Predictions of a model fitted to DFT (not simulated directly).

With ML-r2SCAN meta-GGA, we obtain for CaPb3 on SiGe(110) an interfacial energy per unit area (γ_int) of 0.48 J m⁻².